Surrogate-model predictions for materials that may not exist (not first-principles results):

formula; symmetry; theory; total infrared intensity [km/mol]
Ba3Al4O9 (barium aluminum oxide); R32, no. 155; ML-r2SCAN; 10290
ZnCrO2 (zinc chromium oxide); R-3m, no. 166; ML-r2SCAN+U and HSE06; 2674
La7Al8AuF48 (lanthanum aluminum gold fluoride); P21/m, no. 11; ML-r2SCAN; 15262
CuMg14BO16; Pmmm, no. 47; ML-r2SCAN; 19840
ScGaF6 (scandium gallium fluoride); R-3, no. 148; ML-r2SCAN+U and HSE06; 3042
SrTb2CdO5 (strontium terbium cadmium oxide); P1, no. 1; ML-r2SCAN; 6793
Ga5Sb3O12; Ia-3d, no. 230; ML-r2SCAN; 17567
In2Sn3S7 (indium tin sulfide); P21/m, no. 11; ML-r2SCAN; 8356